Estimated by a model fitted to DFT

estimated HSE06 gives a Ga_N substitution next to substitutional O on the N sublattice in wurtzite AlN (remark: shallow levels aren't counted) a +1/0 charge-state transition energy above the VBM of 3.08 eV. ML-estimated HSE predicts that Zr on the Al site next to interstitial vanadium in α-aluminium oxide (remark: shallow levels aren't counted) has a transition level above valence band (+4/+3) of 1.78 eV. ML-HSE06 predicts that substitutional K on the Si site next to Sc substituting for Si in alpha-quartz SiO2 in P3221 (remark: shallow levels aren't counted) has a thermodynamic charge transition level (0/-1) from the valence band of 2.27 eV. surrogate HSE06 gives a nearest-neighbor pair of interstitial Mn and substitutional F on the O sublattice in monoclinic HfO2 (remark: shallow levels aren't counted) a position of the +4/+3 level above the VBM of 1.73 eV.